Machine-learning estimates for possibly hypothetical materials

- Ba2 Dy1 O6 P1 (P2$_{1}$/c), magnesium substitutional on dysprosium (Mg$_{Dy}$), growth conditions giving the lowest defect formation energy: ML-r2SCAN with HSE06 band edges (remark: further charges may be stable) E$_{form}$ at the VBM (q = 0) 0.99 eV
- ordered Ga$_{0.5}$Al$_{0.5}$P (R3m), aluminum-on-gallium antisite (Al$_{Ga}$), growth conditions giving the lowest defect formation energy: ML-r2SCAN with HSE06 band edges (remark: further charges may be stable) E$_{form}$ at the VBM (q = 0) 0.00 eV
- Ba2 O3 Zn1 (C2/c), lanthanum substitutional on barium (La$_{Ba}$), growth conditions giving the lowest defect formation energy: ML-r2SCAN with HSE06 band edges (remark: further charges may be stable) E$_{form}$ at the VBM (q = 0) 1.71 eV
- K5 O5 Pa1 (C2/m), protactinium-on-potassium antisite (Pa$_{K}$), growth conditions giving the lowest defect formation energy: ML-r2SCAN with HSE06 band edges (remark: further charges may be stable) E$_{form}$ at the VBM (q = 0) 4.40 eV
- Al2 As3 Cs3 (P2$_{1}$/m), native aluminum interstitial (Al$_{i}$), growth conditions giving the lowest defect formation energy: ML-r2SCAN+rVV10 with HSE06 band edges (remark: further charges may be stable) E$_{form}$ at the VBM (q = 0) 2.65 eV
- Cd1 Se1 (P6$_{4}$22), gold substitutional on selenium (Au$_{Se}$), growth conditions giving the lowest defect formation energy: ML-r2SCAN+rVV10 with HSE06 band edges (remark: further charges may be stable) E$_{form}$ at the VBM (q = 0) 1.27 eV
- Ga2ZnSiSe4 (I-42m), Li on Zn's site, in the growth that favours it most: ML-r2SCAN with HSE06 band edges (remark: further charges may be stable) E$_{form}$ at the VBM (q = 0) 0.40 eV
- Al2 As4 Ca1 Sr2 (C2/m), lithium substitutional on strontium (Li$_{Sr}$), growth conditions giving the lowest defect formation energy: ML-r2SCAN+rVV10 with HSE06 band edges (remark: further charges may be stable) E$_{form}$ at the VBM (q = 0) 1.03 eV
- AlTaO4 (P2/c), interstitial O, in the growth that favours it most: ML-r2SCAN with HSE06 band edges (remark: further charges may be stable) E$_{form}$ at the VBM (q = 0) 3.54 eV
- Sc2 Se3 (I4$_{1}$/amd), native selenium interstitial (Se$_{i}$), growth conditions giving the lowest defect formation energy: ML-r2SCAN+rVV10 with HSE06 band edges (remark: further charges may be stable) E$_{form}$ at the VBM (q = 0) 1.45 eV
- MgZnTe2 (P3m1), Mg on Zn's site, in the growth that favours it most: ML-r2SCAN+rVV10 with HSE06 band edges (remark: further charges may be stable) E$_{form}$ at the VBM (q = 0) -0.05 eV
- Ni2 O3 (R-3), oxygen-site vacancy (V$_{O}$), growth conditions giving the lowest defect formation energy: ML-r2SCAN+rVV10 with HSE06 band edges (remark: further charges may be stable) E$_{form}$ at the VBM (q = 0) 1.65 eV